ML-HSE06 gives CoRhTe4 (P21/c) an estimated band gap of 0.0 eV.
ML-HSE06 gives Hg8Sr3CrTe12 (Pmma) an estimated band gap of 0.1 eV.
ML-HSEsol gives PuFe3Os2O9 (C2) an estimated band gap of 1.0 eV.
ML-HSE06 predicts that CuCNBi (R3m) has an estimated band gap of 0.0 eV.
ML-HSE06 gives Cs4Mg3Si3As3P3 (P-1) an estimated band gap of 2.0 eV.
ML-GW (G0W0 from r²SCAN) predicts that BaPr2S4 (Pnma) (remark: 4f levels left out) has an estimated band gap of 3.1 eV.
ML-DD-r²SCANH with spin-orbit coupling predicts that Ga2Ti2O7 (P21/c) has an estimated band gap of 6.5 eV.
ML-HSE06 predicts that Sr2Ca(SeO4)F4 (Pmma) has an estimated band gap of 5.8 eV.
ML-HSE06 gives Cs2LaSc2PaS9 (P2/m) an estimated band gap of 2.2 eV.
ML-HSE06 gives Cs2LiMoBr6 (Fm-3m) an estimated band gap of 3.1 eV.
ML-HSE06 predicts that TiCrAs2O8 (Pnma) has an estimated band gap of 2.3 eV.
ML-DD-r²SCANH with spin-orbit coupling predicts that BaCdSb (C2/m) has an estimated band gap of 0.7 eV.
ML-HSE06 gives Si2C (P42/ncm) an estimated band gap of 1.1 eV.
ML-HSE06 predicts that Fr2AuI7 (I4/mmm) has an estimated band gap of 1.2 eV.
ML-HSE06 gives Y2Ge3N4 (P-421m) an estimated band gap of 1.4 eV.
ML-HSE06 gives Hg15Cd16OsCl16Se16 (P1) an estimated band gap of 0.9 eV.
ML-HSE06+D3 gives RuMn7Se16 (Cm) an estimated band gap of 0.0 eV.
ML-HSE06 predicts that Rb3Bi2TeAsS6 (Pnma) has an estimated band gap of 2.1 eV.
ML-HSE06 gives Hf2Fe2SnP3 (Pnma) an estimated band gap of 0.0 eV.
ML-HSE06 predicts that PbGeTeO6 (C2/c) has an estimated band gap of 3.6 eV.
ML-HSE06 predicts that Ga2AlSbTe6 (Cm) has an estimated band gap of 1.2 eV.
ML-HSE06 gives Cs5Eu5Ta6Nb4O35 (P4) an estimated band gap of 2.7 eV.
ML-DD-r²SCANH with spin-orbit coupling predicts that ordered Cd0.75Zn0.25Se (P-43m) has an estimated band gap of 1.9 eV.
ML-HSE06 gives C20H26N4O6 (P-1) an estimated band gap of 3.7 eV.
ML-HSE06 predicts that Lu12RuTa3O28 (C2) has an estimated band gap of 2.8 eV.
ML-DD-r²SCANH gives Mg2C (Fm-3m) an estimated band gap of 1.6 eV.
ML-HSE06 gives BiCa31Te64 (Cm) an estimated band gap of 0.1 eV.
ML-HSE06 predicts that RbTlIn2Se4 (Pmc21) has an estimated band gap of 2.1 eV.
ML-GW (G0W0 from r²SCAN) predicts that CaMn3Ni4O12 (P-1) has an estimated band gap of 0.5 eV.
ML-PBE0 gives Ac2MgZrO6 (R-3) an estimated band gap of 6.8 eV.
ML-HSE06 gives Ca3Ga2Ge3S12 (Ia-3d) an estimated band gap of 2.5 eV.
ML-HSE06 predicts that YCdTiSbO7 (Imma) has an estimated band gap of 4.1 eV.